| compound | symmetry | method | R at λ = 650 nm [%] |
|---|---|---|---|
| IrPd4Ag2Ga | P4/mmm, No. 123 | ML-r2SCAN meta-GGA | 65.0 |